{"formula": "hexagonal Li3N (10-10)/hexagonal BaAgSb (10-12) heterojunction, fit 3", "xc": "ML-r2SCAN+rVV10 with HSE06 band edges", "valence offset (film less substrate) [eV]": -1.16}
{"formula": "hexagonal ZnO (10-10)/tetragonal NdSF (001) heterojunction", "xc": "ML-r2SCAN+rVV10 with HSE06 band edges", "remark": "4f levels left out", "valence offset (film less substrate) [eV]": -0.59}
{"formula": "tetragonal ZrSiO4 (100)/trigonal Te (10-10) heterojunction", "xc": "ML-r2SCAN+rVV10 with HSE06 band edges", "valence offset (film less substrate) [eV]": -3.88}
{"formula": "cubic MgS (100)/orthorhombic Zn2PN3 (100) heterojunction", "xc": "ML-r2SCAN+rVV10 with HSE06 band edges", "valence offset (film less substrate) [eV]": 0.06}
{"formula": "F-43m BAs(110) on Pnma BaCl2(100)", "xc": "ML-r2SCAN+rVV10 with HSE06 band edges", "valence offset (film less substrate) [eV]": 3.65}
{"formula": "cubic SnF3 (111)/tetragonal LaOF (101) heterojunction", "xc": "ML-r2SCAN+rVV10 with HSE06 band edges", "valence offset (film less substrate) [eV]": -0.16}
{"formula": "R-3m RbYS2(0001) on P42/mnm TiO2(100)", "xc": "ML-r2SCAN+rVV10 with HSE06 band edges", "valence offset (film less substrate) [eV]": 2.75}
{"formula": "P-6m2 GaSe(0001) on Fm-3m LiBr(100)", "xc": "ML-r2SCAN+rVV10 with HSE06 band edges", "valence offset (film less substrate) [eV]": 1.68}
{"formula": "orthorhombic SrCO3 (001)/orthorhombic InS (010) heterojunction", "xc": "ML-r2SCAN+rVV10 with HSE06 band edges", "valence offset (film less substrate) [eV]": -0.60}
{"formula": "cubic TiCoSb (110)/monoclinic TaON (100) heterojunction", "xc": "ML-r2SCAN+rVV10 with HSE06 band edges", "valence offset (film less substrate) [eV]": 1.93}
{"formula": "cubic La2Hf2O7 (110)/tetragonal Si3Ge (112) [diamond structure (110)] heterojunction", "xc": "ML-r2SCAN+rVV10 with HSE06 band edges", "valence offset (film less substrate) [eV]": -3.43}
{"formula": "cubic Si (111)/rhombohedral Ge4As2Te7 (0001) heterojunction", "xc": "ML-r2SCAN+rVV10 with HSE06 band edges", "valence offset (film less substrate) [eV]": -0.50}
{"formula": "monoclinic YTaO4 (001)/hexagonal CdS (10-10) heterojunction", "xc": "ML-r2SCAN+rVV10 with HSE06 band edges", "valence offset (film less substrate) [eV]": -2.09}
{"formula": "P63/mmc CuScO2(10-10) on Fd-3m Ge(110), fit 2", "xc": "ML-r2SCAN+rVV10 with HSE06 band edges", "valence offset (film less substrate) [eV]": -1.79}
{"formula": "orthorhombic Gd3NbO7 (100)/tetragonal BaWO4 (112) heterojunction", "xc": "ML-r2SCAN+rVV10 with HSE06 band edges", "remark": "4f levels left out", "valence offset (film less substrate) [eV]": 1.17}
{"formula": "P-3m1 Mg3Nb6O11(01-12) on Fd-3m Si(110), fit 4", "xc": "ML-r2SCAN+rVV10 with HSE06 band edges", "valence offset (film less substrate) [eV]": -0.09}